Surrogate-model predictions

| compound | symmetry | case | method | remark | result |
|---|---|---|---|---|---|
| α-quartz SiO2 | P3221 | K on Si's site next to a vacancy of Si | ML-predicted HSE06 | shallow levels aren't counted | (3-/4-) level's depth below the conduction band minimum 1.99 eV |
| 2H-WSe2 | - | F_{i}-Ti_{W} associate | ML-estimated HSE06 | shallow levels aren't counted | (1-/2-) level's depth below the conduction band minimum 0.76 eV |
| monoclinic HfO2 | P21/c | F on O's site next to interstitial Co | ML-predicted HSE06 | shallow levels aren't counted | (3+/2+) level's depth below the conduction band minimum 3.21 eV |
| alpha-Al2O3 | - | Cu_{i}-Na_{Al} associate | ML-HSE06 | shallow levels aren't counted | (0/1-) level's depth below the conduction band minimum 4.43 eV |
| zircon-type ZrSiO4 | - | Va_{Si}-Mg_{Zr} associate | estimated HSE06 | shallow levels aren't counted | (3-/6-) level's depth below the conduction band minimum 2.9 eV |
| zinc-blende AlAs | F-43m | Li on Al's site next to interstitial Mn | estimated HSE06 | shallow levels aren't counted | (0/1-) level's depth below the conduction band minimum 0.89 eV |
| zincblende ZnS | F-43m, no. 216 | Cl_{i}-C_{S} associate | estimated HSE06 | shallow levels aren't counted | (1-/2-) level's depth below the conduction band minimum 0.96 eV |
| wurtzite AlN | - | Zr_{Al}-As_{Al} associate | estimated HSE06 | shallow levels aren't counted | (2-/3-) level's depth below the conduction band minimum 0.18 eV |
| diamond cubic Si | Fd-3m | Au on Si's site next to interstitial Cu | ML-HSE06 | shallow levels aren't counted | (0/1-) level's depth below the conduction band minimum 0.4 eV |
| baddeleyite (ZrO2) | - | Va_{O}-Cd_{Zr} associate | ML-predicted HSE06 | shallow levels aren't counted | (0/2-) level's depth below the conduction band minimum 1.09 eV |
| wurtzite ZnO | P63mc | C on O's site next to Ga on Zn's site | estimated HSE06 | shallow levels aren't counted | (3+/1+) level's depth below the conduction band minimum 2.31 eV |
| β-Si3N4 | P63/m, no. 176 | Va_{N}-Na_{Si} associate | ML-predicted HSE06 | shallow levels aren't counted | (2-/4-) level's depth below the conduction band minimum 0.68 eV |